Ni$_{15}$H$_{28}$C$_{15}$N$_{4}$O$_{4}$ (P$\bar{1}$) by ML-HSE06 => predicted VBM–CBM gap 2.03 eV
V$_{4}$CaSr$_{3}$O$_{12}$ (Cm) by ML-r2SCAN+U => effective mass of electrons 1.23 m_e
Ru$_{3}$Ca$_{4}$Se$_{10}$ (Cmce), neutral vacant Ru site (Vac$_{Ru}$), Ru-rich growth conditions by ML-r²SCAN => energy of formation 1.06 eV
Re$_{2}$Ta$_{3}$C (P4$_{1}$32) by ML-PBEsol => predicted VBM–CBM gap 0.00 eV
NiTc$_{2}$Ti$_{6}$O$_{12}$ (P3m1), one nickel and one technetium atom with their lattice sites swapped, charge: 0 by ML-r²SCAN => E$_{f}$ (close antisite pair) 0.75 eV
SmTa3TiNiB8 (Imma, #74) by ML-r²SCAN (remark: 4f levels left out) => predicted VBM–CBM gap 0.00 eV
Mo$_{5}$V$_{4}$Hf (101) (P4/mmm) by ML-r²SCAN => surface formation energy 2.85 J m-2
RhCa$_{3}$N$_{3}$ (041) (Cmcm) by ML-r²SCAN => surface formation energy 0.98 J m-2
junction between Sn$_{0.03125}$Si$_{0.96875}$ and Ir on a (110) GaAs substrate by ML-HSE06 + SOC (remark: this method failed a lab check) => conduction band step from Si$_{0.96875}$Sn$_{0.03125}$ to Ir 0.30 eV
amorphous (ZnO)$_{0.59}$(WO$_{3}$)$_{0.23}$(SnO$_{2}$)$_{0.18}$ by ML-r2SCAN with HSE06's shift (remark: a learned potential made the glass; this method failed a lab check) => predicted Tauc gap 3.60 eV
Ga$_{5}$Sr$_{6}$Ge$_{2}$C$_{5}$ (P4mm) by ML-r²SCAN => bare plasma frequency ω$_{pl}$ 2.95 eV
Cr2MoO8 (Cmm2), (100) surface by an ML model of the study of adsorption in HSE06 (starting from r2SCAN's structures) => E$_{ad}$ of Cl using HSE06 0.99 eV
ZrO$_{2}$–In$_{3}$Mg interface by ML-r²SCAN (remark: a learned potential made the glass) => ideal work of separation with unrelaxed surfaces 1.21 J m-2
amorphous Ti59Cu41 oxide by ML-r2SCAN+rVV10 (remark: a learned potential made the glass) => modulus of elasticity in tension 107 GPa
MoCr$_{4}$Sr$_{5}$O$_{15}$ (C2/m) by ML-r2SCAN+U => effective mass of electrons 3.6 m_e
In$_{2}$ZrHf (111) (P4/mmm) by ML-RPBE => O adsorption energy (RPBE) -2.18 eV
SnZn$_{2}$SiN$_{4}$ (230) (Pmn2$_{1}$) by an ML model of the study of adsorption in HSE06 (starting from r2SCAN+rVV10's structures) => E$_{ad}$ of O using HSE06 2.11 eV
Pd(111) on B-ended ReB2(0001) (rhenium diboride structure) by ML-r2SCAN+rVV10 (remark: this method failed a lab check) => reversible work per unit area to separate the interface into two free surfaces 3.32 J m-2
Ba16Si24Ni16Ge23Mo (R3) by ML-r²SCAN => shear modulus G 47.0 GPa
Rb$_{2}$SiIrO$_{5}$ (P1) by ML-r²SCAN => ε$_{∞}$ (r2SCAN) 3.75
Ba2Lu2GeSe2S4 (P-1) by ML-r²SCAN => formation energy per atom -1.98 eV/atom
HfBa$_{2}$SiO$_{6}$ (P4mm) by ML-r²SCAN => bulk modulus 160 GPa
Mo$_{9}$Sn$_{3}$V$_{12}$Al$_{10}$Nb (Pm) by ML-r²SCAN => bare plasma frequency ω$_{pl}$ 1.93 eV
junction between Zn$_{0.8125}$Mg$_{0.1875}$Se$_{0.1875}$Te$_{0.8125}$ and Al$_{0.5}$Ga$_{0.5}$As$_{0.375}$Sb$_{0.625}$ on a (001) GaSb substrate by ML-HSE06 + SOC (remark: this method failed a lab check) => conduction band step from Zn$_{0.8125}$Mg$_{0.1875}$Se$_{0.1875}$Te$_{0.8125}$ to Al$_{0.5}$Ga$_{0.5}$As$_{0.375}$Sb$_{0.625}$ -0.24 eV